| crystal | space group | case | theory | remark | result |
|---|---|---|---|---|---|
| CuNi4La2Sb3 | Pmmm, #47 | (112)-oriented surface | ML-RPBE | - | RPBE ΔE_ads(*H) -0.56 eV |
| ScNi2 (110) contact on NaHF2 (01-12) | - | - | ML-r²SCAN+rVV10 with HSE06 band edges | this method failed a lab check | n-type SBH 1.52 eV |
| ordered Cd0.75Zn0.25S | P-43m, #215 | - | ML-r2SCAN | - | high-frequency dielectric constant 5.50 |
| Ir2Si on GaSb(110) | - | - | ML-r²SCAN with HSE06 band edges | this method failed a lab check | n-type SBH 0.31 eV |
| SrMg2In2 | Imm2 | (010) surface | ML-r2SCAN | - | vacuum work function 3.46 eV |
| Sr2Ga3As2Ru12Rh6 | C2/c, #15 | - | ML-r2SCAN | - | heat of formation -0.22 eV per atom |
| ZnSr5O6 | C2/m, #12 | (131)-oriented surface | ML-r²SCAN+rVV10 | - | ionization potential 3.79 eV |
| Gd3Mg10TaO13 | Pm-3m | - | ML-r2SCAN | - | heat of formation -2.75 eV per atom |